ML estimates:

Fe₈Mo₂O₇F₁₇ (space group P2/m, #10) (absolute temperature 300 K) was studied in ML-r2SCAN+U, where its lattice contribution to thermal conductivity in the isotopically pure limit equals 5.8 W/(m·K).

Within ML-DFT-r2SCAN, Mg3BN3 (space group P4/mmm) (at 300 K) is found to have a lattice contribution to thermal conductivity in the isotopically pure limit of 15.7 W/(m·K).

Within ML-DFT-r2SCAN, Ba19Hf8ZrNiO39 (space group P-1) (at 300 K) is found to have a lattice contribution to thermal conductivity in the isotopically pure limit of 2.08 W/(m·K).

LiCuHgSiTe4 (space group I-4) (temperature: 300) was studied in ML-DFT-r2SCAN, where its isotope-pure κph at T = 300 K, averaged over directions (BTE, r2SCAN) equals 1.64 W/(m·K).

Ca₂MgAl₂O₆ (space group P4̄m2, #115) (absolute temperature 300 K) was studied in ML-DFT-r2SCAN, where its lattice contribution to thermal conductivity in the isotopically pure limit equals 5.5 W/(m·K).

Ta₃P₆TeO₂₄ (space group R3, #146) (absolute temperature 300 K) was studied in ML-DFT-r2SCAN, where its lattice contribution to thermal conductivity in the isotopically pure limit equals 1.12 W/(m·K).

Within ML-r2SCAN+U, Cd₂FeGaO₅ (space group Ima2, #46) (absolute temperature 300 K) is found to have a lattice contribution to thermal conductivity in the isotopically pure limit of 3.9 W/(m·K).

Within ML-DFT-r2SCAN, In2Ga3Sb3S3 (space group P31m) (temperature: 300) is found to have an isotope-pure κph at T = 300 K, averaged over directions (BTE, r2SCAN) of 5.9 W/(m·K).

LiSr₄CeZn₄P₇ (space group R3m, #160) was studied in ML-DFT-r2SCAN, where its isotope-pure κph at T = 300 K, averaged over directions (BTE, r2SCAN) equals 3.7 W/(m·K).

Within ML-DFT-r2SCAN, ZnSiP₂ (space group I4̄2d, #122) (temperature: 300) is found to have an isotope-pure κph at T = 300 K, averaged over directions (BTE, r2SCAN) of 30.6 W/(m·K).

Within ML-r2SCAN+U, InAlSiO₅ (space group Pnma, #62) (absolute temperature 300 K) is found to have a lattice contribution to thermal conductivity in the isotopically pure limit of 9.1 W/(m·K).

Within ML-DFT-r2SCAN, Y₁₂Sb₄As₁₂Pt₃Au₉ (space group P4/mmm, #123) (absolute temperature 300 K) is found to have a lattice contribution to thermal conductivity in the isotopically pure limit of 1.29 W/(m·K).

Ce₄Ge₃Te₇S₂ (space group P3̄, #147) (absolute temperature 300 K) was studied in ML-r2SCAN+rVV10, where its lattice contribution to thermal conductivity in the isotopically pure limit equals 0.87 W/(m·K).

BiAs₃S₆ (space group P2₁/m, #11) was studied in ML-r2SCAN+rVV10, where its isotope-pure κph at T = 300 K, averaged over directions (BTE, r2SCAN) equals 0.98 W/(m·K).

Within ML-r2SCAN+rVV10, K₃BSb₂ (space group C2/c, #15) (absolute temperature 300 K) is found to have a lattice contribution to thermal conductivity in the isotopically pure limit of 0.63 W/(m·K).

Within ML-r2SCAN+U, Tl₄HfO₄ (space group P4₂/nmc, #137) (absolute temperature 300 K) is found to have a lattice contribution to thermal conductivity in the isotopically pure limit of 0.81 W/(m·K).

Within ML-DFT-r2SCAN, ScSb(P2O7)2 (space group I4/mmm) is found to have an isotope-pure κph at T = 300 K, averaged over directions (BTE, r2SCAN) of 3.3 W/(m·K).

ThNiSn (space group F4̄3m, #216) was studied in ML-DFT-r2SCAN, where its isotope-pure κph at T = 300 K, averaged over directions (BTE, r2SCAN) equals 6.7 W/(m·K).

YSiB₂O₅N (space group P1̄, #2) (absolute temperature 300 K) was studied in ML-DFT-r2SCAN, where its lattice contribution to thermal conductivity in the isotopically pure limit equals 8.9 W/(m·K).

NaLiIn₂Te₄ (space group R3̄m, #166) (absolute temperature 300 K) was studied in ML-r2SCAN+rVV10, where its lattice contribution to thermal conductivity in the isotopically pure limit equals 1.18 W/(m·K).

Within ML-r2SCAN+rVV10, Ga₄SiSb₂Te (space group I4̄2m, #121) is found to have an isotope-pure κph at T = 300 K, averaged over directions (BTE, r2SCAN) of 13.8 W/(m·K).

In4GeS4 (space group Pa-3) (at 300 K) was studied in ML-DFT-r2SCAN, where its lattice contribution to thermal conductivity in the isotopically pure limit equals 4.4 W/(m·K).

Within ML-r2SCAN+rVV10, Cs₄MgBeSnGeTe₈ (space group P1̄, #2) (absolute temperature 300 K) is found to have a lattice contribution to thermal conductivity in the isotopically pure limit of 0.279 W/(m·K).

TlSmS₂ (space group R3̄m, #166) (absolute temperature 300 K) was studied in ML-r2SCAN+rVV10, where its lattice contribution to thermal conductivity in the isotopically pure limit equals 1.87 W/(m·K).